The numbers that follow are not calculations or measurements: all are machine-learned estimates of what the specified method would give. Some random noise has been added.

In this work, the defect-pair binding energy for the nearest-neighbour configuration of the vanadium-on-Ge substitution and Na occupying one Ge site in SiGe, ordered as zinc blende (the real alloy is random) (remark: all defects neutral) at the ML-HSE06 level is 1.85 eV.
We consider interstitial Al and Mn on a host lattice site in adjacent positions in the silicon lattice (remark: all defects neutral), for which the ML-HSE06 pairwise binding energy is about 2.21 eV.
Applied to the first-neighbour pair formed by the N_i defect and one Fe atom in an interstitial position in SiGe, ordered as zinc blende (the real alloy is random), ML-HSE06 gives the binding energy (neutral pair relative to its separate neutral parts, positive if bound) as 1.2 eV.
The ML-HSE06 functional places the defect-defect binding energy for silicon containing interstitial Ta and an interstitial Co atom as nearest neighbours (remark: all defects neutral) at 1.54 eV.
Note that the ML-HSE06 binding energy for substitutional B on the Si site and an extra Zr atom between lattice sites side by side in SiGe (remark: all defects neutral) is about 1.7 eV.
The pair binding energy obtained with ML-HSE06 for interstitial O in the first coordination shell of one Re atom in place of a host Ge atom in germanium (remark: all defects neutral) is about 1.1 eV.
When a vacant site bordered by three Sn in substitutional positions in silicon is treated with ML-HSE06, the full dissociation energy (cost of separating the cluster into a vacancy and individual dopants, all neutral) is 2.6 eV.
